Estimates, from a fitted model

compound | ML-estimated mean atomic volume [Å³ per atom]
PrInAg: 25
triclinic Ru2Mo3H3Te (P-1): 11.7
PrSiN2Cl: 16.2
K13P4Br3N10: 21
BaAlBiB2O7: 12.8
HfS1.45Se0.55: 23
Rb4LiSb2Ag2Cl13: 29
Sr3Sm2S6 (C2/c): 26